At the ML-DFT-r2SCAN level, CuPt2 (space group Cmcm, no. 63) shows an incompressibility of 236 GPa.

At the ML-DFT-r2SCAN level, Sc5Zr2TiN8 (space group R-3m) shows an incompressibility of 237 GPa.